# Learned estimates of DFT results for real and hypothetical materials

Compound  Symmetry  Case  Method  Defect formation energy E<sub>form</sub> of a closely spaced antisite pair [eV]
Cu<sub>2</sub>S  Pnma, #62  Cu/S site exchange, charge: 0  ML-r²SCAN  2.48
Pt<sub>7</sub>Ag<sub>2</sub>Y<sub>3</sub>  C2, #5  Ag/Pt site exchange, charge: 0  ML-r²SCAN  0.14
Sn<sub>2</sub>CaCuO<sub>6</sub>  Pmn2<sub>1</sub>, #31  Ca/Cu site exchange, charge: 0  ML-r²SCAN  1.19
ordered CsBr<sub>0.2</sub>Cl<sub>0.8</sub>  I4/m, #87  Cl/Br site exchange, charge: 0  ML-r2SCAN+rVV10  -0.12
VMg<sub>6</sub>Ba  C2/c, #15  Mg/Ba site exchange, charge: 0  ML-r²SCAN  1.03
Rh<sub>3</sub>Pd<sub>21</sub>FeTi<sub>7</sub>  Pm-3m, #221  Pd/Ti site exchange, charge: 0  ML-r²SCAN  0.82
Co<sub>2</sub>ZrGe<sub>2</sub>  I4/mmm, #139  Co/Ge site exchange, charge: 0  ML-r²SCAN  2.32
SnPdBaSe<sub>4</sub>  I4/mcm, #140  Ba/Pd site exchange, charge: 0  ML-r²SCAN  2.75